{"formula": "Cu₂ZnSiTe₃S", "sg": "Cm", "case": "point defect As_{Si}", "xc": "ML-HSE", "remark": "further charges may be stable", "transition level ε(0/+) measured from the VBM [eV]": 0.41}
{"formula": "P2/c GdTaO4(001) on P21/c ZrO2(111)", "xc": "ML-r2SCAN+rVV10", "remark": "this method failed a lab check", "W_sep [J m-2]": 2.06}
{"formula": "Rh₈As", "sg": "I4/mmm", "case": "(301) surface plane", "xc": "an ML model of the study of adsorption in HSE06 (starting from r2SCAN's structures)", "ΔE_H* (HSE06) [eV]": -0.74}
{"formula": "LiCd₂GaSe₄", "sg": "I-42m", "xc": "ML-r²SCAN", "optical dielectric constant calculated with r2SCAN": 5.80}